These notes report only estimates from a machine-learned model of what the named methods would give, not calculations or measurements. Some random noise has been added.

Within ML-estimated r2SCAN, the separation energy per unit area (after relaxation, impurity kept on the side that minimizes the energy) for Ag(111)/La2SiO5(-101) (X1 oxyorthosilicate structure) with Si impurities at 9.7e14 cm⁻² between film and substrate (remark: not checked against measurements) comes to 0.34 J/m2.
The table lists the ML-estimated HSE06 neutral binding energy (referenced to the two isolated neutral defects, positive if pairing is favoured) for a complex of the Pt_i defect and a single Sn atom replacing Si at nearest-neighbour separation in SiGe, ordered as zinc blende (the real alloy is random) as about 0.5 eV.
The ML-estimated HSE06 neutral-pair binding energy (positive when the pair is more stable than its separate neutral parts) for Ru on the Ge sublattice and the Pd_Ge substitutional defect in adjacent positions in the germanium lattice is about 0.3 eV.
Modelling Cu3Au(111)/rock salt-type SrO(001) with 2/3 ML of P between film and substrate (remark: not checked against measurements) with ML-estimated r2SCAN, one finds that the interfacial work of separation is about 0.4 J/m2.
For Au on the Be sublattice with Ag at an interstitial site as its nearest neighbour in wurtzite BeO, the neutral-pair binding energy at the ML-estimated HSE06 level of theory is 6.4 eV.
The value we adopt for the ML-estimated r2SCAN+rVV10 film-substrate work of separation (including relaxation, with the impurity remaining on the surface where it is more stable) of Mo(110) in contact with polar orthorhombic hafnia-type HfO2(100) across an interface containing H at an areal density of 7.9 nm^-2 (remark: this method failed a lab check: a work of adhesion's change between two substrates) is 1.53 J/m².
Next is VB(101) (CrB structure) covered first with Cl impurities at 3.9e14 cm⁻² and then with La(111) (remark: not checked against measurements), where ML-estimated r2SCAN puts the interfacial work of separation at about 1.84 J/m².
The ML-estimated HSE06 neutral-pair binding energy for one vanadium atom in an interstitial position in the first coordination shell of a single N vacancy in AlN is 3.15 eV.
This section concerns Ag at a site normally held by Si as a nearest neighbour of the S interstitial in SiGe, ordered as zinc blende (the real alloy is random), whose defect-pair binding energy (all species neutral, positive for attraction) in ML-estimated HSE06 is 1.1 eV.
For the work of adhesion (energy per area to part the interface into relaxed surfaces, leaving the impurity where the energy is lower) of an overlayer of In(101) on ZrSi2(001) (C49 structure) with Cl impurities at 1.3e15 cm⁻² at the buried interface (remark: not checked against measurements), ML-estimated r2SCAN yields 0.4 J/m².
The film-substrate work of separation (including relaxation, with the impurity remaining on the surface where it is more stable) obtained with ML-estimated r2SCAN+rVV10 for the Fe(110)/monoclinic tungsten trioxide-type WO3(001) boundary decorated with S impurities at 1.3e15 cm⁻² (remark: this method failed a lab check: a work of adhesion's change between two substrates) is 0.4 J/m².
We report the ML-estimated HSE06 binding energy (separated minus paired, all defects neutral) for an interstitial Zn atom and the Ni interstitial in adjacent positions in the SiGe lattice as 0.8 eV.
In this work, the neutral-state binding energy for the defect formed when the O monovacancy captures Pt at an interstitial site in rutile TiO2 at the ML-estimated HSE06 level is 1.84 eV.
The ML-estimated HSE06 functional places the total vacancy-dopant binding energy for a vacancy decorated with two N and two Si on adjacent substitutional sites in germanium (remark: all defects neutral) at about 3.1 eV.
ML-estimated r2SCAN predicts the segregation energy for the Mo_i defect at the SiGe(001) face beneath a layer of LuSi (CrB type) (remark: an idealized interface) to be -1.64 eV.
